Q: What does ML-HSE06+SOC give for an InGaAs (In content 68.75%)/CdSSe (Se content 56.25%) heterostructure, (001) orientation, at the in-plane lattice constant of ZnSe (remark: this method failed a lab check)?
A: The barrier height for electrons going from In₀.₆₈₇₅Ga₀.₃₁₂₅As to CdS₀.₄₃₇₅Se₀.₅₆₂₅ is -0.04 eV.

Task: estimate the ML-HSE06+SOC result for Al0.6875Ga0.3125As0.25Sb0.75/In0.5Al0.0625Ga0.4375As on InP(001) (remark: this method failed a lab check).
Answer: barrier height for electrons going from Al₀.₆₈₇₅Ga₀.₃₁₂₅As₀.₂₅Sb₀.₇₅ to In₀.₅Al₀.₀₆₂₅Ga₀.₄₃₇₅As -0.90 eV

Task: estimate the ML-HSE06+SOC result for an InAlAs (In content 18.75%)/Si heterostructure, (001) orientation, at the in-plane lattice constant of Si (remark: this method failed a lab check).
Answer: barrier height for electrons going from In₀.₁₈₇₅Al₀.₈₁₂₅As to Si -0.18 eV

Task: estimate the ML-HSE06+SOC result for an InGaAs (In content 75%)/GaAs heterostructure, (110) orientation, at the in-plane lattice constant of GaAs (remark: this method failed a lab check).
Answer: barrier height for electrons going from In₀.₇₅Ga₀.₂₅As to GaAs 0.45 eV